# ML estimates for known or invented materials (not calculations)

| Compound | Symmetry | Case | Theory | Remark | Result |
|---|---|---|---|---|---|
| monoclinic Y2ZnNiO6 | P21/c | V_O[0], O-rich | ML-r²SCAN | - | energy of formation 2.47 eV |
| Cu (111) covered by Ca (110) | - | - | ML-r²SCAN+rVV10 | this method failed a lab check | work per unit area to separate the interface into two free surfaces 2.07 J m-2 |
| LaNAu2Al2 | P-3m1 | - | ML-r²SCAN | - | ΔEf -0.91 eV/atom |
| P-3m1 Sb2Te(0001) on P-3m1 Cs2PtC2(10-10) | - | - | ML-r²SCAN+rVV10 with HSE06 band edges | this method failed a lab check | n-type barrier height 1.59 eV |
| monoclinic MnCu6Sn9Pt17 | C2/m | - | ML-r²SCAN | - | modulus of rigidity 51 GPa |
| orthorhombic Nb2O2(SeO4)3(011) surface | Pna21 | - | ML-r²SCAN+rVV10 | - | surface formation energy 0.64 J m-2 |
| BeTe (110) covered by KZnF3 (100) | - | - | ML-r²SCAN+rVV10 | this method failed a lab check | work per unit area to separate the interface into two free surfaces 0.70 J m-2 |
| amorphous 62SiO2·17Lu2O3·21.1ZrO2 | - | - | ML-r²SCAN+rVV10 | a learned potential made the glass | mass density ρm 4.78 g/cm^3 |
| NbNi2Te2 | Pnma | - | ML-r²SCAN | - | electron-phonon resistivity at 300 K 68 μΩ-cm |
| SrAgP (10-12) covered by SnSe2 (0001) | - | - | ML-r²SCAN+rVV10 | this method failed a lab check | work per unit area to separate the interface into two free surfaces 0.98 J m-2 |
| monoclinic Al2(CN2)3 | C2/m | - | ML-r²SCAN | - | static dielectric constant κ 9.5 |
| orthorhombic PrRh2Y2(011) surface | Fddd | - | ML-r²SCAN | - | surface formation energy 1.06 J m-2 |